Crystal & Space group & Case & Method & Remark & Result \\
\hline
Zn$_2$V$_2$O$_7$ & C2/c, monoclinic & vanadium vacancy (Vac$_{V}$) & ML-HSE06 hybrid DFT & further charges may be stable & transition level above valence band (0/-1) 2.10 eV \\
Ti$_2$Ga$_2$N & P2$_1$/m, monoclinic & - & ML-r2SCAN meta-GGA & - & predicted band gap 0.00 eV \\
amorphous Al55Si45 oxynitride with 13% N & - & - & ML-r2SCAN meta-GGA & a learned potential made the glass & predicted gap with tail states 3.73 eV \\
Au4Bi3Sb & Pm-3m & - & ML-r2SCAN meta-GGA & - & plasma frequency 8.97 eV \\